These calculated values have been blurred a little, so none is exact

With approximate HSE06, we obtain for Sc at a site normally held by Si adjacent to Si at a site normally held by C in 4H-SiC a ε(+3/+1) above the valence band maximum of 1.26 eV. Calculations on C on P's site next to Cd on In's site in zinc-blende InP with approximate HSE06 (remark: C_P–Cd_In can rearrange into a lower defect) yield a transition level above valence band (-1/-2) of 0.75 eV. With approximate HSE06, we obtain for the Sc monovacancy next to Si occupying one Sc site in cubic Sc2O3 (Ia-3) (remark: the host may rearrange around Si_Sc–v_Sc(+2); the host may rearrange around Si_Sc–v_Sc(+1)) a transition level above valence band (+2/+1) of 0 eV. Calculations on substitutional Zn on the Sn sublattice in rutile SnO2 with approximate HSE06 yield a -1/-2 charge-state transition energy above the VBM of 1.37 eV. Calculations on the W_Hf-Zr_Hf complex in monoclinic HfO2 with approximate HSE06 yield a 0/-1 thermodynamic level (from VBM) of 4.71 eV. Calculations on the P_Ge-V_Ge complex in SiGe, ordered as zinc blende (the real alloy is random) with approximate HSE06 (remark: P_Ge–v_Ge(0) can rearrange into a lower defect; P_Ge–v_Ge(-1) can rearrange into a lower defect; the host may rearrange around P_Ge–v_Ge(-1); P_Ge–v_Ge can rearrange into a lower defect) yield a (0/-1) level measured from the valence band maximum of 0.1 eV. Calculations on substitutional Ga on the Si sublattice next to Zr on the Si site in α-quartz SiO2 (P3221) with approximate HSE06 yield a thermodynamic 0/-1 level above the valence band of 2.11 eV. With approximate HSE06, we obtain for the first-neighbour pair formed by one Zn atom in place of a host Ga atom and an empty Ga lattice site in zinc-blende GaSb (F-43m) (remark: the host may rearrange around Zn_Ga–v_Ga(0)) a position of the 0/-2 level above the VBM of -0.21 eV. With approximate HSE06, we obtain for N occupying one As site adjacent to S substituting for As in zinc-blende GaAs (remark: the host may rearrange around N_As–S_As(-1)) a +1/-1 level relative to the VBM of 1.07 eV. Calculations on C on Ga's site next to a vacancy of N in wurtzite GaN (P63mc) with approximate HSE06 (remark: C_Ga–v_N can rearrange into a lower defect; at or just beyond a band edge in HSE06) yield a location of ε(0/-1) above the valence band edge of 3.02 eV. With approximate HSE06, we obtain for W on Hf's site next to Y on Hf's site in HfZrO4 (Pc) (an ordered alloy) (remark: some electrons of W_Hf–Y_Hf(-4) may be the host's own) a thermodynamic charge transition level (-2/-4) from the valence band of 5.22 eV. Calculations on a single Al vacancy as a nearest neighbour of C on the Al sublattice in α-Al2O3 with approximate HSE06 (remark: C_Al–v_Al(-5) may not be converged; the host may rearrange around C_Al–v_Al(-7); C_Al–v_Al(-7) may not be converged) yield a -5/-7 thermodynamic level (from VBM) of 6.98 eV. With approximate HSE06, we obtain for a complex of the N-on-O substitution and a vacancy left by a missing Ga atom at nearest-neighbour separation in InGaZnO4 (P2/m) (an ordered alloy) (remark: the host may rearrange around N_O–v_Ga(+2); the host may rearrange around N_O–v_Ga(+1)) a transition level above valence band (+2/+1) of 1.69 eV. Calculations on a Mg vacancy in rock-salt MgO with approximate HSE06 yield a transition level above valence band (-1/-2) of 1 eV. Calculations on a complex of nitrogen replacing a sulfur atom and oxygen on the sulfur site in tungstenite (WS2) (P63/mmc) with approximate HSE06 (remark: N_S–O_S(0) has its parts in two layers) yield a location of ε(0/-1) above the valence band edge of 0 eV. With approximate HSE06, we obtain for Y replacing a Zr atom beside Ge replacing a Zr atom in monoclinic ZrO2 (P21/c) (remark: the host may rearrange around Ge_Zr–Y_Zr(+1)) a ε(+1/0) − E_V of 0.27 eV. Calculations on Mg on the Si site beside C replacing a N atom in beta-Si3N4 (P63/m) with approximate HSE06 (remark: C_N–Mg_Si(+3) can rearrange into a lower defect; C_N–Mg_Si can rearrange into a lower defect) yield a transition level for +3/+2 relative to the VBM of 0.11 eV. Calculations on the O_N-V_N complex in sinoite (Si2N2O) with approximate HSE06 yield a thermodynamic +2/0 level above the valence band of 1.63 eV. Calculations on S replacing a C atom beside Mg at a C site in diamond with approximate HSE06 yield a transition level for +2/+1 relative to the VBM of 0.72 eV. With approximate HSE06, we obtain for C at a site normally held by N next to the Hf_Al substitutional defect in wurtzite AlN a transition level above valence band (0/-1) of 5.68 eV. Calculations on Y on Hf's site next to interstitial H in HfSiO4 (I41/amd) with approximate HSE06 yield a location of ε(+1/0) above the valence band edge of 0.18 eV. With approximate HSE06, we obtain for the Al_La-V_O pair in hexagonal La2O3 a location of ε(0/-1) above the valence band edge of 4.71 eV. With approximate HSE06, we obtain for La in place of one Ca atom paired with La substituting for Ca in fluorite CaF2 (remark: the host may rearrange around La_Ca–La_Ca(-1)) a ε(0/-1) − E_V of 8.43 eV. With approximate HSE06, we obtain for the 1NN complex of Ca at a site normally held by La with the Ca_La substitutional defect in rhombohedral LaAlO3 a -1/-2 level, VBM-referenced of 0.16 eV. With approximate HSE06, we obtain for the 1NN complex of In on the Ga sublattice with an interstitial O atom in beta-Ga2O3 (C2/m) a 0/-2 charge-state transition energy above the VBM of 3.4 eV. Calculations on C on O's site next to N on O's site in bixbyite In2O3 with approximate HSE06 (remark: C_O–N_O(+5) may not be converged) yield a transition level for +5/+3 relative to the VBM of 1.25 eV. Calculations on Si on As's site next to Si on As's site in zinc-blende BAs with approximate HSE06 yield a transition level for -1/-2 relative to the VBM of 0.48 eV. Calculations on the nearest-neighbour pair of a single Re atom replacing Mo and an extra H atom between lattice sites in bulk 2H-MoS2 with approximate HSE06 yield an energy of the +2/0 transition above the valence band top of 0.14 eV. Calculations on F on O's site next to Zr on Y's site in cubic Y2O3 (Ia-3) with approximate HSE06 yield a position of the +2/+1 level above the VBM of 4.85 eV. With approximate HSE06, we obtain for a Ga_Cd substitution paired with a tellurium vacancy in sphalerite-type CdTe a transition level above valence band (+1/-1) of 1.16 eV. With approximate HSE06, we obtain for the first-neighbour pair formed by the Sb-on-Ge substitution and P substituting for Ge in germanium a +2/0 level relative to the VBM of 0 eV. Calculations on the V_Ge defect with one As atom in place of a host Ge atom as its nearest neighbour in rutile GeO2 with approximate HSE06 (remark: As_Ge–v_Ge(+1) can rearrange into a lower defect; the host may rearrange around As_Ge–v_Ge(+1); the host may rearrange around As_Ge–v_Ge(0); As_Ge–v_Ge can rearrange into a lower defect) yield a +1/0 thermodynamic level (from VBM) of 0.9 eV.